Approximate values from a learned model for possibly hypothetical materials (not simulated directly):

ML-DFT-HSE06 run on Nb2PS10 in P2_12_12, N on the S site (remark: further charges may be stable) finished: (0/-) level relative to the valence band maximum = 0.88 eV
ML-r²SCAN+rVV10 run on IrAlBr6 in C2, (101) surface finished: IP = 6.42 eV
ML-DFT-r2SCAN run on PtTh3 in Fm-3m finished: unscreened plasma frequency = 4.59 eV
an ML model of a dielectric-dependent hybrid with spin–orbit coupling run on Ba0.5Sr0.5Sn0.5Ti0.5O3/Ba0.5Pb0.5ZrO3 on SrHfO3(001) (remark: this method failed a lab check) finished: CBM of the second layer relative to the first layer = 0.20 eV
ML-DFT-r2SCAN run on YIn2 in Imma finished: unscreened plasma frequency = 3.90 eV
ML-DFT-r2SCAN run on Sr4ZnS5 in I4/mmm, (110) surface finished: IP = 4.75 eV
ML-r²SCAN+U and HSE06 run on MnGeBO5 in P2_1/m finished: optical dielectric constant = 3.76
ML-r²SCAN+rVV10 run on melt-quenched amorphous SbSeS (atomic ratio Sb:Se:S = 17:44:39) (remark: a learned potential made the glass) finished: Young's modulus E = 14.2 GPa
ML-r²SCAN with HSE06 band edges run on CaO in Fm-3m, N on O's site (remark: further charges may be stable) finished: (0/-) level relative to the valence band maximum = 2.47 eV
ML-r²SCAN+rVV10 run on single-layer GeS on a NbS2 electrode finished: energy per unit area to separate the interface into unrelaxed slabs = 0.40 J/m²
ML-r²SCAN with HSE06's shift run on melt-quenched amorphous Ge21.1Si13.5O57.5N7.8 (remark: a learned potential made the glass; this method failed a lab check) finished: estimated Tauc optical gap = 4.59 eV
an ML model of a dielectric-dependent hybrid with spin–orbit coupling run on LaScO3/NaSbO3 on SrSnO3(001) (remark: this method failed a lab check) finished: VBM of the first layer relative to the second layer = 0.46 eV